Ba0.5Pb0.5SnO3/KTa0.25Nb0.75O3 on LaInO3(001) | an ML model of a dielectric-dependent hybrid with spin–orbit coupling (remark: this method failed a lab check) | VBO (first layer relative to the second layer): -0.2 eV